Surrogate-model predictions (not simulated directly):

With ML-r2SCAN, quasi-harmonic to first order, we obtain for perovskite SrBiO3 an average linear CTE at 300 K (r2SCAN) of 11 10⁻⁶/K.